AuGaO2 in R-3m by ML-r²SCAN, quasi-harmonic to first order => mean linear thermal expansion at 300 K by r2SCAN 7.7 10⁻⁶/K
HgS in P6₃mc, No. 186, mercury antisite on the sulfur site (Hg_S) by ML-r²SCAN with HSE06 band edges (remark: further charges may be stable) => transition level above valence band (0/-1) 0.85 eV
amorphous Ta63Y29Al8 oxynitride with 17% N by ML-hybrid DFT (HSE06) (remark: a learned potential made the glass) => predicted gap with tail states 3.90 eV
ReO₂ in P4₂/mnm, No. 136, vacancy-mediated oxygen self-diffusion, path: the easiest by ML-r²SCAN on a learned potential's paths => migration barrier 2.46 eV